According to ML-r2SCAN+rVV10, Al₂GaBiAs₅ (P4̄m2, no. 115) has a formation energy of -0.2 eV/atom.

At the ML-DFT (r2SCAN) level, InSi₂ (Pnma, no. 62) shows a formation energy of 0.1 eV/atom.